Output of a DFT surrogate for possibly hypothetical materials (not simulated directly)

With ML-DFT-r2SCAN, we obtain for the (0001) surface of Sr2InF7 in P-3 a valence band maximum below the vacuum level of 8.64 eV.